Rough figures, taken from calculations and perturbed at random.

[approximate r2SCAN+rVV10 with HSE06 band edges] The E_v(film) - E_v(substrate) for Ima2 Ca2Ga2O5(010) on Pbcm TlF(100) is -0.70 eV.
Approximate LDA (VASP, on a learned potential's structure, mesh ang: 32) segregation energy normalised per defect for a Σ = 5 (310) boundary in rhodium containing boron in interstitial void 1: about -1.40 eV.
The approximate r²SCAN data give the upper-bound migration barrier for 3D percolation for Ge diffusing interstitially in hexagonal Ga1 N1 (P63mc, wurtzite, q=+2) as about 1.40 eV.
According to approximate HSE, the charge-state transition level (4+/3+) under the CBM for the (N_O–Al_Si) defect complex in hafnon (HfSiO4) (remark: Al_Si–N_O(+4) has rearranged away from the named sites) equals about 5.52 eV.
We consider the (B_C–B_C) defect complex in beta-SiC (remark: at or just beyond a band edge in HSE06), for which the approximate HSE charge-state transition level (4+/+) under the CBM is 1.89 eV.
With approximate HSE, the charge-state transition level (0/2−) referenced to the VBM for the (Va_As–Si_As) defect complex in cubic GaAs is 1.01 eV.
For tetragonal Ba2OTe(001) on monoclinic In2Si2O7(110), the E_v(film) - E_v(substrate) at the approximate r2SCAN+rVV10 with HSE06 band edges level of theory is 3.22 eV.
When Va_Ni-mediated W_Ni diffusion in cubic Ni (Fm-3m, fcc) is treated with approximate r²SCAN, the vacancy–solute binding energy (positive values indicate attraction) is 0.14 eV.
The value we adopt for the approximate r2SCAN+rVV10 with HSE06 band edges hole injection barrier of orthorhombic VB(010) deposited on rhombohedral Bi2Se3(0001) (remark: this method failed a lab check: a barrier's change between two metals on one substrate) is about 0.27 eV.
The binding energy E_b ((N_O-Va_O)^{+} from N_O^{-} + Va_O^{2+}, positive if bound) obtained with approximate PBE0 for the (Va_O–N_O) defect complex in alpha-Al2O3 is 1.25 eV.
With the approximate HSE functional, the binding energy E_b (Fermi energy at the valence band edge, positive if bound) for the (Zn_Cu–Mg_Cu) defect complex in cuprite Cu2O works out to about -0.36 eV.
System: the (Ta_Hf–C_O) defect complex in ferroelectric orthorhombic HfO2 (remark: some electrons of C_O–Ta_Hf(-7) may be the host's own; C_O–Ta_Hf(-7) may not be converged); functional: approximate HSE; metastable charge-state transition level (6−/7−) under the CBM: about 0.12 eV.
The approximate HSE energy of the highest saddle point for an impurity jump for Va_Ca-mediated Zn_Ca diffusion in cubic Ca1 F2 (Fm-3m, fluorite-type, q=-2) is about 1.30 eV.
Q: What is the approximate HSE energy on the substitutional site in the interior of Ge relative to the main interface site for substitutional N on Ge or Si sites at the Ge/Si(001) interface (1.69×10¹⁴ per cm²) (remark: another sort of site lies lower)? A: 0.5 eV.
